Estimated by a model fitted to DFT

With estimated HSE06, we obtain for Y on the Ga sublattice and Ca at a site normally held by Ga side by side in wurtzite GaN a binding energy, neutral complex from neutral partners of -0.01 eV.
With estimated HSE06, we obtain for the first-neighbour pair formed by Be at an interstitial site and the Zr_Ga substitutional defect in zinc-blende GaAs (remark: shallow levels aren't counted) a transition level above valence band (+3/+1) of 0.56 eV.
Calculations on an extra Cu atom between lattice sites as a nearest neighbour of the V_Si defect in 4H-SiC with ML-HSE06 yield a binding energy (positive if they attract) (v_Si(0) + Cu_i(+1) → v_Si–Cu_i(+1)) of 1.94 eV.
With ML-predicted HSE06, we obtain for the Mn_i-Na_i pair in wurtzite ZnO (remark: shallow levels aren't counted) a transition level for +2/+1 relative to the VBM of 1.67 eV.